W3Os/a-SiO2 stack by ML-DFT-r2SCAN (remark: a learned potential made the glass) -> rigid work of separation 1.72 J/m^2
largely disordered Ca3Mo/a-ZrO2 stack, interfacial oxygen 2 nm⁻² by ML-DFT-r2SCAN (remark: a learned potential made the glass) -> rigid work of separation 3.98 J/m^2
La3Zr/a-ZrO2 stack by ML-DFT-r2SCAN (remark: a learned potential made the glass) -> rigid work of separation 3.82 J/m^2
Mg3Ti/a-HfO2 stack by ML-DFT-r2SCAN (remark: a learned potential made the glass) -> rigid work of separation 2.04 J/m^2
Ti3Si/a-ZrO2 stack by ML-DFT-r2SCAN (remark: a learned potential made the glass) -> rigid work of separation 3.94 J/m^2
crystalline HfYN2/a-Al2O3 stack, interfacial oxygen 2 nm⁻² by ML-DFT-r2SCAN (remark: a learned potential made the glass) -> rigid work of separation 3.63 J/m^2
crystalline NbZr/a-Al2O3 stack, interfacial oxygen 2 nm⁻² by ML-DFT-r2SCAN (remark: a learned potential made the glass) -> rigid work of separation 3.08 J/m^2
Ba3Al/a-Al2O3 stack by ML-DFT-r2SCAN (remark: a learned potential made the glass) -> rigid work of separation 2.32 J/m^2
SnMo3/a-HfO2 stack by ML-DFT-r2SCAN (remark: a learned potential made the glass) -> rigid work of separation 0.93 J/m^2
Pd3Au/a-ZrO2 stack by ML-DFT-r2SCAN (remark: a learned potential made the glass) -> rigid work of separation 1.08 J/m^2
Nb3Pb/a-SiO2 stack by ML-DFT-r2SCAN (remark: a learned potential made the glass) -> rigid work of separation 0.38 J/m^2
NbY/a-Al2O3 stack, interfacial oxygen 4.5 nm⁻² by ML-DFT-r2SCAN (remark: a learned potential made the glass) -> rigid work of separation 3.19 J/m^2
crystalline RuTa/a-Al2O3 stack by ML-DFT-r2SCAN (remark: a learned potential made the glass) -> rigid work of separation 3.14 J/m^2
crystalline WZrN2 on amorphous ZrO2 with 7 O/nm² between them by ML-DFT-r2SCAN (remark: a learned potential made the glass) -> rigid work of separation 4.32 J/m^2
Mg3Ca/a-Al2O3 stack, interfacial oxygen 4.5 nm⁻² by ML-DFT-r2SCAN (remark: a learned potential made the glass) -> rigid work of separation 2.48 J/m^2
Fe3W/a-HfO2 stack by ML-DFT-r2SCAN (remark: a learned potential made the glass) -> rigid work of separation 2.55 J/m^2